Approximate values from a learned model for materials that may not exist (not calculations)

1. TcSi23O47F [P1]: ML-HSE06 hybrid DFT high-frequency dielectric constant ε∞ 2.30
2. Sc2ZnSb2S7 [#166]: ML-r2SCAN meta-GGA electronic contribution to the dielectric constant from r2SCAN 9.1
3. RbNaSn4Cl10 [#140]: ML-HSE06 hybrid DFT high-frequency dielectric constant ε∞ 3.90
4. NASICON-type SrZr4(PO4)6: ML-HSE06 hybrid DFT high-frequency dielectric constant ε∞ 2.76
5. SrFeSi2O6 [#15]: ML-r2SCAN+U and HSE06 high-frequency dielectric constant ε∞ 2.99
6. RbKH2 [#19]: ML-HSE06 hybrid DFT high-frequency dielectric constant ε∞ 2.58
7. SrEr6O4(PO4)4 [#2]: ML-HSE06 hybrid DFT high-frequency dielectric constant ε∞ 3.16
8. Ag3TaTe4 [P-43m]: ML-r2SCAN meta-GGA electronic contribution to the dielectric constant from r2SCAN 6.64
9. Al18Ga6Sb4Se9S21 [Cm]: ML-r2SCAN meta-GGA electronic contribution to the dielectric constant from r2SCAN 5.68
10. Ca7Al22O40 [Cm]: ML-r2SCAN meta-GGA electronic contribution to the dielectric constant from r2SCAN 2.85
11. Ca8TiSi3S4O12 [#5]: ML-PBEsol+U high-frequency dielectric constant ε∞ 4.09
12. CsBi(SO4)Cl2 [#19]: ML-HSE06 hybrid DFT high-frequency dielectric constant ε∞ 2.89
13. Sr2Nb6Ag2SeO15F4 [#63]: ML-r2SCAN meta-GGA electronic contribution to the dielectric constant from r2SCAN 4.94
14. LiBeAs [P-6m2]: ML-r2SCAN and r2SCAN+rVV10 high-frequency dielectric constant ε∞ 8.6
15. RbHI2 [#1]: ML-r2SCANh high-frequency dielectric constant ε∞ 2.84
16. NaBiCr2O8 [#82]: ML-HSE06 hybrid DFT high-frequency dielectric constant ε∞ 5.02